Surrogate-model predictions

{"compound": "monoclinic zirconium(IV) oxide", "system": "Hf_Zr–Crᵢ pair", "method": "estimated HSE", "binding energy E_b for Fermi level at the conduction band minimum (isolated defects minus complex) [eV]": 0.09}
{"compound": "4H-carborundum", "system": "Ni_C–Se_Si pair", "method": "ML-HSE", "binding energy E_b for Ni_C× + Se_Si•• ⇌ (Ni_C–Se_Si)•• (isolated defects minus complex) [eV]": 1.31}
{"compound": "cassiterite (tin(IV) oxide)", "system": "La_Sn–P_Sn pair", "method": "ML-HSE", "binding energy E_b for La_Sn× + P_Sn• ⇌ (La_Sn–P_Sn)• (isolated defects minus complex) [eV]": 1}
{"compound": "bixbyite yttrium sesquioxide", "system": "Sn_Y–Oᵢ pair", "method": "estimated HSE", "binding energy E_b for Sn_Y• + Oᵢ• ⇌ (Sn_Y–Oᵢ)•• (isolated defects minus complex) [eV]": -0.06}